Machine-learning estimates, not calculations

Formula; Method; Remark; Work of separation [J/m²]
Fm-3m Al(110) on Pnma TiB(101); surrogate r2SCAN+rVV10; -; 3.42
hexagonal LiPd (10-11) deposited on hexagonal WSe₂ (0001); surrogate r2SCAN+rVV10; this method failed a lab check: work of separation; 0.96
rhombohedral InF₃ (0001) deposited on cubic LiCl (100); surrogate r2SCAN+rVV10; -; 0.31
cubic AcH₂ (110) deposited on chalcopyrite MgGeP₂ (100); surrogate r2SCAN+rVV10; this method failed a lab check: work of separation; 1.82